Predictions of a model fitted to DFT for materials that may not exist (not first-principles results)

With ML-r²SCAN, we obtain for RaAu2F8 in I422 a maximum harvesting FOM (e31,f)²/(ε_0ε_r) of 0.00 GPa.

Calculations on monoclinic LaScO2(O2) in Cm with ML-r²SCAN yield a maximum harvesting FOM (e31,f)²/(ε_0ε_r) of 4.81 GPa.

Calculations on tetragonal strontium bismuth iridium oxide (Sr4BiIrO) in I4mm with ML-r2SCAN+rVV10 and r2SCAN yield a maximum harvesting FOM (e31,f)²/(ε_0ε_r) of 1.47 GPa.

Calculations on monoclinic BiPO4 in P2_1 with ML-r²SCAN yield a maximum harvesting FOM (e31,f)²/(ε_0ε_r) of 7.78 GPa.

With ML-r²SCAN, we obtain for rhombohedral NdSc3(BO3)4 in R32 a maximum harvesting FOM (e31,f)²/(ε_0ε_r) of 24.58 GPa.

Calculations on rhombohedral calcium yttrium tin oxide (CaY2SnO6) in R3 with ML-r²SCAN yield a maximum harvesting FOM (e31,f)²/(ε_0ε_r) of 0.72 GPa.

With ML-r2SCAN+rVV10 and r2SCAN, we obtain for C12H24Br2SrN6O7 in C2 a maximum harvesting FOM (e31,f)²/(ε_0ε_r) of 0.69 GPa.

With ML-r²SCAN, we obtain for monoclinic Y3ZnGa5Te11Se2 in P2_1 a maximum harvesting FOM (e31,f)²/(ε_0ε_r) of 0.19 GPa.

With ML-r2SCAN+rVV10 and r2SCAN, we obtain for orthorhombic calcium strontium magnesium phosphide (CaSrMgP2) in Cmc2_1 a maximum harvesting FOM (e31,f)²/(ε_0ε_r) of 4.92 GPa.

Calculations on cubic Sr4As6N12S in I-43m with ML-r²SCAN yield a maximum harvesting FOM (e31,f)²/(ε_0ε_r) of 5.10 GPa.

With ML-r2SCAN+rVV10 and r2SCAN, we obtain for tetragonal magnesium mercury tin phosphide (MgHgSn2P4) in I-4 a maximum harvesting FOM (e31,f)²/(ε_0ε_r) of 0.23 GPa.

Calculations on tetragonal cesium indium aluminum selenide (CsIn4AlSe8) in P-42m with ML-r2SCAN+rVV10 and r2SCAN yield a maximum harvesting FOM (e31,f)²/(ε_0ε_r) of 0.66 GPa.